| formula | symmetry | case | theory | remark | result |
|---|---|---|---|---|---|
| AgAsCl4 | #88 | - | ML-r²SCAN shifted to the HSE06 gap | - | refractive index at 589 nm (along c) 2.12 |
| TiPt8Cu2 | #12 | - | ML-r2SCAN | - | mean interband ε2 from 800 to 2500 nm 73.7 |
| Eu3LaSe4 | #65 | - | ML-r²SCAN+rVV10 | - | elastic constant (C66) 20.4 GPa |
| Ca2MnP | #11 | - | ML-r2SCAN | - | states at the Fermi level 0.330 per eV per atom |
| Ba3CrSn2O9 | #12 | - | ML-r²SCAN+U and HSE06 | - | strongest infrared line 224 cm-1 |
| Cs3B6O10Br | #160 | - | ML-r²SCAN shifted to the HSE06 gap | - | refractive index at 589 nm (across c) 1.64 |
| MoHfH | #62 | (100) facet | ML-r2SCAN | - | tensile surface stress averaged over directions 1.72 N/m |
| Ni67Fe20Nb13 glass (at.%) | - | - | ML-r2SCAN | a learned potential made the glass | mean bond length 2.562 Å |